Surrogate-model predictions

## P6_3/mmc Cd(0001)/Fm-3m NbN(100) interface
estimated r2SCAN+rVV10 results
work of separation (WoS): 1.06 J m⁻²